Estimates for ideal, clean interfaces

crystal & method & remark & work of separation [J m⁻²] \\
\hline
tetragonal Ba2CaWO6(001)/defect chalcopyrite ZnAl2Te4(100) & ML-r²SCAN+rVV10 & - & 0.38 \\
rhombohedral CuAlO2(01-12)/α-Ge3N4(10-10) & ML-r²SCAN+rVV10 & - & 1.39 \\
rhombohedral NaNO3(10-14)/monoclinic Ba2TiO4(10-1) & ML-r²SCAN+rVV10 & - & 0.73 \\
rhombohedral KNdTe2(10-11)/hexagonal BN(0001) & ML-r²SCAN+rVV10 & - & 0.22 \\
P42/mnm CoGa3(001) on Pm-3m BaMoO3(100) & ML-r²SCAN+rVV10 & - & 2.21 \\
Pm-3m LaPb3(110) on Fm-3m ZrC(100) & ML-r²SCAN+rVV10 & - & 1.58 \\
P4/mmm NbIr(101) on I4/mmm Pa(110) & ML-r²SCAN+rVV10 & - & 4.31 \\
β-Li3Sb(111)/rhombohedral TlBiTe2(0001) & ML-r²SCAN+rVV10 & - & 0.66 \\
rhombohedral Ti5Al2C3(0001)/rhombohedral NiS(11-20) & ML-r²SCAN+rVV10 & - & 4.1 \\
P63/mmc Hf(10-11) on P63/mmc MoS2(0001) & ML-r²SCAN+rVV10 & this method failed a lab check: work of separation & 2.64 \\
orthorhombic Ni2Si(101)/hexagonal Si3N4(10-10) & ML-r²SCAN+rVV10 & this method failed a lab check: work of separation & 2.76 \\
hexagonal VP(10-10)/cubic TbHg(110) & ML-r²SCAN+rVV10 & - & 2.32 \\